Learned estimates of DFT results for real and hypothetical materials (not calculations).

At the ML-r2SCAN+rVV10 and r2SCAN level, BaCuScTe3 in Cmcm shows a largest ω_LO among the polar modes of 231 1/cm. According to ML-r²SCAN, Li3PtF7 in Cm has a largest ω_LO among the polar modes of 676 1/cm. At the ML-r²SCAN level, PrHo3Se6 in P21/m shows a largest ω_LO among the polar modes of 225 1/cm. At the ML-r2SCAN+U and HSE06 level, VP2Se7 in C2/c shows a largest ω_LO among the polar modes of 500 1/cm. According to ML-r2SCAN+rVV10 and r2SCAN, Mg2OS in R3m has a largest ω_LO among the polar modes of 627 1/cm. According to ML-r²SCAN, CaY2HfO6 in R3 has a largest ω_LO among the polar modes of 659 1/cm. At the ML-r²SCAN level, Li5InF8 in C2/m shows a largest ω_LO among the polar modes of 621 1/cm. At the ML-r2SCAN+rVV10 and r2SCAN level, Al2NP in I-42d shows a largest ω_LO among the polar modes of 725 1/cm. According to ML-r2SCAN and HSE06, BaPd2F8 in C2/m has a largest ω_LO among the polar modes of 641 1/cm. At the ML-r2SCAN+U and HSE06 level, SrAl4O8 in C2/m shows a largest ω_LO among the polar modes of 959 1/cm. According to ML-r2SCAN+U and HSE06, RbSrMnBr5 in Pm has a largest ω_LO among the polar modes of 234 1/cm. According to ML-r2SCAN and r2SCAN+rVV10, Si10H16Li4N2O10 in P-1 has a largest ω_LO among the polar modes of 2573 1/cm. According to ML-r²SCAN, SrCaSc2In2F16 in Fdd2 has a largest ω_LO among the polar modes of 621 1/cm. According to ML-r2SCAN+rVV10 and r2SCAN, Au3VTe4 in P-43m has a largest ω_LO among the polar modes of 252 1/cm. According to ML-r2SCAN+rVV10 and r2SCAN, Li3VSe4 in Pbcm has a largest ω_LO among the polar modes of 436 1/cm. According to ML-r2SCAN+U and HSE06, YCoO3 in C2/c has a largest ω_LO among the polar modes of 707 1/cm.